{"compound": "Sn2MgLa2", "space_group": "P4/mbm", "method": "ML-r2SCAN", "imaginary part of the dielectric constant due to interband transitions at 0.75 eV": 17.2}
{"compound": "Sn4PtRh3Ga2", "space_group": "P-4m2", "method": "ML-r2SCAN", "imaginary part of the dielectric constant due to interband transitions at 0.75 eV": 39.5}
{"compound": "TiCu2Sb", "space_group": "P4/mmm", "method": "ML-r2SCAN", "imaginary part of the dielectric constant due to interband transitions at 0.75 eV": 21.2}
{"compound": "Ag2NiPO4", "space_group": "Pmn21", "method": "ML-r2SCAN+U", "imaginary part of the dielectric constant due to interband transitions at 0.75 eV": 1.58}
{"compound": "Ba2Co3InGe4", "space_group": "P-4m2", "method": "ML-r2SCAN", "imaginary part of the dielectric constant due to interband transitions at 0.75 eV": 31.4}
{"compound": "SrZr3CoP4", "space_group": "R-3m", "method": "ML-r2SCAN", "imaginary part of the dielectric constant due to interband transitions at 0.75 eV": 26.2}
{"compound": "Pt4Mg4Ca3", "space_group": "Immm", "method": "ML-r2SCAN", "imaginary part of the dielectric constant due to interband transitions at 0.75 eV": 45.4}
{"compound": "Au6Cu4Zn10Ca2Sr3", "space_group": "P-3c1", "method": "ML-r2SCAN", "imaginary part of the dielectric constant due to interband transitions at 0.75 eV": 56}
{"compound": "Ga4Sr3", "space_group": "Cmcm", "method": "ML-r2SCAN", "imaginary part of the dielectric constant due to interband transitions at 0.75 eV": 25.5}
{"compound": "LaY5S6", "space_group": "C2/m", "method": "ML-r2SCAN", "imaginary part of the dielectric constant due to interband transitions at 0.75 eV": 4.59}
{"compound": "Rh2PtAg2NiGaAl", "space_group": "P4mm", "method": "ML-r2SCAN", "imaginary part of the dielectric constant due to interband transitions at 0.75 eV": 44.9}
{"compound": "W10Ge2C9", "space_group": "P-6m2", "method": "ML-r2SCAN", "imaginary part of the dielectric constant due to interband transitions at 0.75 eV": 27.4}